ML-r2SCAN with HSE06 band edges gives a V_O center in AlNaO₂ in P6₃/mmc (remark: further charges may be stable) a trap level Et − Ev (0/+) of 4.2 eV.